Machine-learning estimates, not calculations

Hf0.5Zr0.5O2 in hafnia's polar orthorhombic form, with Hf and Zr in alternate (001) planes, P_O-Ti_Hf complex / ML-estimated HSE06 (remark: shallow levels aren't counted) / ε(+5/+3) referenced to the valence band edge 2.07 eV
3C-SiC, Cl on the C sublattice as a nearest neighbour of S occupying one C site / ML-HSE06 (remark: shallow levels aren't counted) / ε(+5/+4) referenced to the valence band edge 0.67 eV
alpha-Al2O3, Sn on the Al sublattice with Mg on the Al sublattice as its nearest neighbour / ML-estimated HSE06 (remark: shallow levels aren't counted) / 0/-2 level, VBM-referenced 6.26 eV
β-Ga2O3, one Nb atom in place of a host Ga atom adjacent to one Se atom in place of a host O atom / ML-HSE06 (remark: shallow levels aren't counted) / E(+2/+1) − E_VBM 2.74 eV
2H-WS2 (P63/mmc), Ta on W's site next to interstitial vanadium (V, which isn't a vacancy) / estimated HSE06 (remark: shallow levels aren't counted) / (1+/0) defect level above the top of the valence band 1.1 eV
monoclinic ZrO2, nearest-neighbor pair of a Ti atom occupying a Zr site and Be substituting for Zr / ML-estimated HSE06 (remark: shallow levels aren't counted) / thermodynamic charge transition level (-2/-3) from the valence band 4.17 eV
hexagonal La2O3, Ti_La substitutional defect directly beside Al at a site normally held by La / ML-predicted HSE06 (remark: shallow levels aren't counted) / +2/+1 level relative to the VBM 0.55 eV
quartz-type GeO2, Cl_i-N_i complex / ML-HSE06 (remark: shallow levels aren't counted) / -1/-2 level, VBM-referenced 5.15 eV
rutile SnO2 (P42/mnm), substitutional S on the O sublattice next to a F atom at an interstitial site / estimated HSE06 (remark: shallow levels aren't counted) / transition level for +5/+3 relative to the VBM 0.91 eV
β-trisilicon tetranitride, vanadium interstitial next to a sodium interstitial / surrogate HSE06 (remark: shallow levels aren't counted) / (+1/+2) thermodynamic transition level above the valence band edge 2.86 eV
bulk 2H-MoS2, Si on the Mo sublattice immediately neighbouring Li substituting for Mo / ML-HSE06 (remark: shallow levels aren't counted) / energy of the 0/-1 transition above the valence band top 0.2 eV
tetragonal SrTiO3 (I4/mcm), As on O's site next to In on Ti's site / surrogate HSE06 (remark: shallow levels aren't counted) / transition level above valence band (+6/+4) 0.82 eV
cubic AlAs, Nb_Al-Cu_i pair / estimated HSE06 (remark: shallow levels aren't counted) / +2/+1 ionization level above the VBM 0.64 eV
anatase TiO2, Al atom occupying a Ti site paired with In substituting for Ti / estimated HSE06 (remark: shallow levels aren't counted) / +1/0 charge-state transition energy above the VBM 0.65 eV
o-HfO2 (Pca21), one C atom in place of a host Hf atom directly beside a single Cu atom replacing Hf / ML-predicted HSE06 (remark: shallow levels aren't counted) / ε(+1/0) − E_V 0.99 eV
diamond cubic Si (Fd-3m), Co_i-Fe_i pair / ML-predicted HSE06 (remark: shallow levels aren't counted) / transition level above valence band (+1/0) 1.02 eV